Estimated by a model fitted to DFT

Na(110) coating on WSi$_2$(001) (molybdenum disilicide structure)
functional: ML-estimated r2SCAN+rVV10
remark: this method has passed no lab check, and failed one on pairs that react
interface separation energy: 1.54 J m⁻²